The following values are all machine-learning estimates of the named functional's results, rather than calculations or measurements. Some random noise has been added.

The entry for the AgMg(110)-on-GaN(10-10) (wurtzite structure) interface carrying Cl at 6.1 atoms per nm² (remark: not checked against measurements) records the ML-predicted r2SCAN relaxed work of separation (impurity left on the energetically preferred surface) as about 0.57 J m-2.
What does ML-predicted HSE06 give for the binding energy (positive if they attract) (between neutral defects) of a pair made of substitutional Bi on the O site and interstitial Li in tetragonal SrTiO₃? about 1.85 eV.
Going by ML-predicted r2SCAN, the segregation energy (best interface site versus semiconductor bulk, negative values favour pile-up) for interstitial F at the interface between ScNi2 and Ge(110) (remark: an idealized interface) should be -1.9 eV.
The entry for a single CAsV defect in silicon-I (remark: all defects neutral) records the ML-predicted HSE06 total binding energy as about 2.6 eV.
